Neural-network predictions for known or invented materials (not first-principles results).

YZnS4 [Cmc21], (010) surface by ML-r²SCAN -> ionization potential 5.97 eV
RbLuYSbO6 [P-1] by ML-GGA-PBEsol -> shear modulus 42.2 GPa